Machine-learning estimates, not calculations

| crystal | system | theory | activation energy for migration [eV] |
|---|---|---|---|
| 3C-SiC | Y on Si moving with a neighbouring V_Si carrying total charge +3 | surrogate r2SCAN | 5.5 |